These calculated values have been blurred a little, so none is exact

According to approximate HSE, the (N_{O} + Li_{Ga}) complex in beta-gallium oxide (C2/m) has a pairing energy (positive = bound) for Li_{Ga}²⁻ + N_{O}⁻ ⇌ (Li_{Ga}-N_{O})³⁻ of -1.25 eV.

According to approximate HSE, Al on Zn's site next to Cl on Se's site in zinc-blende ZnSe (F-43m) (remark: the host may rearrange around Al_Zn–Cl_Se(0)) has a pairing energy (positive = bound) for Al_{Zn}⁺ + Cl_{Se}⁺ + 2 e⁻ ⇌ (Al_{Zn}-Cl_{Se})⁰ of 0.04 eV.